Rough figures, taken from calculations and perturbed at random

approximate HSE06 predicts that Be substituting for Si with N occupying one C site as its nearest neighbour in 4H-SiC in P63mc has an association energy for Be_Si(-2) + N_C(+1) → Be_Si–N_C(-1) of 2.03 eV.
approximate HSE06 predicts that Mn on Ga's site next to a vacancy of N in wurtzite GaN has a complex binding energy, Mn_Ga(-1) + v_N(+1) → Mn_Ga–v_N(0) of 1.03 eV.